the interface between tin(100) and polar orthorhombic hafnia-type zirconia(100) was studied in ML-r2SCAN+rVV10 (remark: this method failed a lab check), where its work of separation equals 0.52 J/m².

Within ML-r2SCAN+rVV10, the interface between antimony(0001) and dinickel silicide (100) (remark: this method failed a lab check) is found to have a work of separation of 1.48 J/m².

NiAl(110) on Pd2Si(11−21) (Fe2P structure) was studied in ML-r2SCAN+rVV10 (remark: this method failed a lab check), where its work of separation equals 2.98 J/m².

Within ML-r2SCAN+rVV10, the interface between antimony(0001) and VSi-terminated trivanadium silicide (001) (remark: this method failed a lab check) is found to have a work of separation of 1.91 J/m².

Within ML-r2SCAN+rVV10, the interface between antimony(0001) and titanium nitride (110) (remark: this method failed a lab check) is found to have a work of separation of 1.30 J/m².

the interface between indium(101) and yttrium monosilicide (010) was studied in ML-r2SCAN+rVV10 (remark: this method failed a lab check), where its work of separation equals 1.60 J/m².

Ca(111) on NaF(001) (rock salt structure) was studied in ML-r2SCAN+rVV10 (remark: this method failed a lab check), where its work of separation equals 0.31 J/m².

the interface between gold(001) and Ti-terminated Ti₂AlC(0001) was studied in ML-r2SCAN+rVV10 (remark: this method failed a lab check), where its work of separation equals 4.57 J/m².

Within ML-r2SCAN+rVV10, the interface between chromium(110) and Si-terminated lanthanum oxyorthosilicate (010) (remark: this method failed a lab check) is found to have a work of separation of 1.39 J/m².

the interface between scandium trialuminide (111) and TiAl-terminated Ti₃AlC(001) was studied in ML-r2SCAN+rVV10 (remark: this method failed a lab check), where its work of separation equals 2.47 J/m².

Cu(001) on Zr-ended CaZrO3(010) (orthorhombic perovskite structure) was studied in ML-r2SCAN+rVV10 (remark: this method failed a lab check), where its work of separation equals 1.29 J/m².

Within ML-r2SCAN+rVV10, the interface between CuZn(110) and calcium stannate (001) (remark: this method failed a lab check) is found to have a work of separation of 1.43 J/m².

Within ML-r2SCAN+rVV10, the interface between nickel(001) and nickel monosilicide (111) (remark: this method failed a lab check) is found to have a work of separation of 4.21 J/m².

Within ML-r2SCAN+rVV10, the interface between calcium(111) and Mo-terminated molybdenum diboride (0001) (remark: this method failed a lab check) is found to have a work of separation of 2.37 J/m².

Within ML-r2SCAN+rVV10, the interface between cobalt aluminide (110) and calcium tungstate (112) (remark: this method failed a lab check) is found to have a work of separation of 0.75 J/m².

Within ML-r2SCAN+rVV10, Ca(111) on LiGaO2(010) (β-NaFeO2 structure) (remark: this method failed a lab check) is found to have a work of separation of 2.03 J/m².

Within ML-r2SCAN+rVV10, the interface between rhodium(001) and Ti-terminated Ti₂SC(0001) (remark: this method failed a lab check) is found to have a work of separation of 5.93 J/m².

the interface between bismuth(0001) and β-silicon nitride-type silicon nitride (101̄0) was studied in ML-r2SCAN+rVV10 (remark: this method failed a lab check), where its work of separation equals 0.61 J/m².

the interface between titanium aluminide (101) and Si-terminated lanthanum oxyorthosilicate (010) was studied in ML-r2SCAN+rVV10 (remark: this method failed a lab check), where its work of separation equals 1.25 J/m².

Re(0001) on PbO(001) (litharge structure) was studied in ML-r2SCAN+rVV10 (remark: this method failed a lab check), where its work of separation equals 0.95 J/m².

the interface between antimony(0001) and La-terminated lanthanum oxyorthosilicate (010) was studied in ML-r2SCAN+rVV10 (remark: this method failed a lab check), where its work of separation equals 0.36 J/m².

the interface between antimony(0001) and lanthanum phosphate (010) was studied in ML-r2SCAN+rVV10 (remark: this method failed a lab check), where its work of separation equals 0.26 J/m².

Within ML-r2SCAN+rVV10, RuAl(110) on Ta2O5(111) (B-type pentoxide structure) (remark: this method failed a lab check) is found to have a work of separation of 1.34 J/m².

the interface between CuPd(110) and Pt-terminated PtCoO₂(0001) was studied in ML-r2SCAN+rVV10 (remark: this method failed a lab check), where its work of separation equals 4.85 J/m².